* ML PdSe₂ on an As(0001) electrode: ML-r2SCAN+rVV10 unrelaxed W_sep 0.30 J m-2
* ML SnS₂ on a NbN(100) electrode: ML-r2SCAN+rVV10 unrelaxed W_sep 2.91 J m-2
* ML MoSSe (Se side down) on a Ti₃C₂Cl₂ electrode: ML-r2SCAN+rVV10 unrelaxed W_sep 0.29 J m-2
* monolayer GeS on NbC(100): ML-r2SCAN+rVV10 unrelaxed W_sep 0.83 J m-2
* ML α-In₂Se₃ (octahedral In down) on a Nb(110) electrode: ML-r2SCAN+rVV10 unrelaxed W_sep 5.91 J m-2
* ML ZrNCl on an Ag(100) electrode: ML-r2SCAN+rVV10 unrelaxed W_sep 0.44 J m-2
* ML MoTe₂ on a VS₂ electrode: ML-r2SCAN+rVV10 unrelaxed W_sep 0.35 J m-2
* ML PbI₂ on a NiTe₂ electrode: ML-r2SCAN+rVV10 unrelaxed W_sep 0.20 J m-2
* monolayer PtSe2 on PdTe2: ML-r2SCAN+rVV10 unrelaxed W_sep 0.31 J m-2
* ML α-In₂Se₃ (octahedral In down) on an Ir(111) electrode: ML-r2SCAN+rVV10 unrelaxed W_sep 1.65 J m-2
* ML Sb₂Te₃ on a NbSe₂ electrode: ML-r2SCAN+rVV10 unrelaxed W_sep 0.31 J m-2
* ML MoSi₂N₄ on a NiSi₂(111) electrode: ML-r2SCAN+rVV10 unrelaxed W_sep 0.31 J m-2
* ML PtS₂ on an Y(101̄0) electrode: ML-r2SCAN+rVV10 unrelaxed W_sep 5.84 J m-2
* monolayer ZrSe3 on PdBi2: ML-r2SCAN+rVV10 unrelaxed W_sep 0.64 J m-2
* ML BiOCl on a Mg(0001) electrode: ML-r2SCAN+rVV10 unrelaxed W_sep 0.33 J m-2
* monolayer GaSe on Ag(111): ML-r2SCAN+rVV10 unrelaxed W_sep 0.50 J m-2
* monolayer antimonene on Au(111): ML-r2SCAN+rVV10 unrelaxed W_sep 0.95 J m-2
* monolayer WSi2N4 on NbN(100): ML-r2SCAN+rVV10 unrelaxed W_sep 0.57 J m-2
* ML Sb₂Te₃ on a CuZn(110) electrode: ML-r2SCAN+rVV10 unrelaxed W_sep 0.82 J m-2
* ML arsenene on a W(110) electrode: ML-r2SCAN+rVV10 unrelaxed W_sep 2.21 J m-2
* monolayer WSSe (Se side down) on graphite: ML-r2SCAN+rVV10 unrelaxed W_sep 0.33 J m-2
* ML ZrS₃ on a Bi(011̄2) electrode: ML-r2SCAN+rVV10 unrelaxed W_sep 0.33 J m-2
* ML WSSe (S side down) on a TiN(110) electrode: ML-r2SCAN+rVV10 unrelaxed W_sep 1.18 J m-2
* ML WSi₂N₄ on a Ta(110) electrode: ML-r2SCAN+rVV10 unrelaxed W_sep 0.34 J m-2
* ML ZrS₃ on a NiSi₂(111) electrode: ML-r2SCAN+rVV10 unrelaxed W_sep 0.37 J m-2
* ML SnS on a TaN(100) electrode: ML-r2SCAN+rVV10 unrelaxed W_sep 2.64 J m-2
* monolayer MoSi2N4 on Tl(0001): ML-r2SCAN+rVV10 unrelaxed W_sep 0.33 J m-2
* monolayer GeS on Co(0001): ML-r2SCAN+rVV10 unrelaxed W_sep 2.47 J m-2
* ML SnS₂ on a HfN(100) electrode: ML-r2SCAN+rVV10 unrelaxed W_sep 3.77 J m-2
* monolayer BiOCl on TiSe2: ML-r2SCAN+rVV10 unrelaxed W_sep 0.22 J m-2
* ML phosphorene on a VTe₂ electrode: ML-r2SCAN+rVV10 unrelaxed W_sep 0.30 J m-2
* ML MoS₂ on a NbC(100) electrode: ML-r2SCAN+rVV10 unrelaxed W_sep 0.73 J m-2